Task: estimate the ML-r2SCAN+rVV10 result for AgHgTaTe4 (space group P2_13).
Answer: K_0 22.7 GPa

Q: What does ML-r2SCAN+rVV10 give for tetragonal TiAl3(112) on trigonal BaMg2Sb2(0001) (remark: this method failed a lab check)?
A: The interfacial work of separation is 1.22 J/m2.

Q: What does ML-r2SCAN+U give for S and H on each other's sites in NiSO4·H2O (space group C2/c) (charge: 0)?
A: The E_f (close antisite pair) is 3.53 eV.

Q: What does ML-r2SCAN give for Sr3ZnFe3Sb12As9 (space group Amm2)?
A: The modulus of elasticity in shear is 29.9 GPa.